Estimates, from a fitted model

compound | ML-estimated band gap energy [eV]
RuS$_{1.84}$O$_{0.08}$ | 1.37
LuSbAl2O7 | 5.30
Ba$_2$O$_3$ | 3.51
monoclinic CuEuGeS$_4$ (P2$_1$) | 1.71
Co$_4$FeO$_5$ | 2.72
Sn2SbS1.62Te0.38I3 | 1.43
Ca$_2$Nb$_3$O$_{11}$Sb | 3.63
Ca$_2$Co$_2$Na$_2$Rb$_2$S$_7$ | 1.81
Si$_{0.99}$Ge$_{0.01}$ | 1.11
Sr$_2$MgW$_{0.9}$Te$_{0.1}$O$_6$ | 3.53
CuGeKSe$_3$ | 1.52
La$_{0.98}$Al$_{0.08}$Fe$_{0.92}$O$_3$ | 2.25
NdCdSbO (P4/nmm) | 1.41
In$_{0.53}$Ga$_{0.47}$Bi$_{0.03}$As$_{0.97}$ | 0.62
Br$_4$H$_4$O$_4$Pb$_3$Si$_4$ | 3.24
BaNaH3 | 3.94
MgAg2SiTe4 | 1.77
Sn$_{0.2}$Ge$_{0.8}$O$_2$ | 4.28
Al$_{0.28}$In$_{0.04}$Y$_{0.68}$N | 2.88
Nd$_2$O$_9$Si$_2$Ti | 3.77
Sr6Ru2ON6 (R-3) | 0.55
EuNaO$_4$Ti | 3.52
Rb2ZnCl2Br2 | 5.23
As$_3$NiSi$_3$ | 0.83